{"compound": "ZrIr₃ (111) on Bi (0001)", "method": "ML-r2SCAN+rVV10", "remark": "this method failed a lab check", "ideal work of separation (W_sep) [J m-2]": 1.95}
{"compound": "Mg20BeSe20Te", "space_group": "P1", "method": "ML-HSEsol", "estimated energy gap [eV]": 3.38}